According to ML-r2SCAN+U and HSE06, magnesium tetrafluoroborate (P4/nnc, No. 126) has a second-order elastic constant C11 of 66 GPa.